| Compound | Space group | Method | Result |
|---|---|---|---|
| Bi12GeO20 | I23 | ML-r2SCAN | electronic part of the relative permittivity at the r²SCAN level 5.61 |
| sodium aluminum carbonate hydroxide | Imma | ML-r2SCAN | optical permittivity ε_opt 2.35 |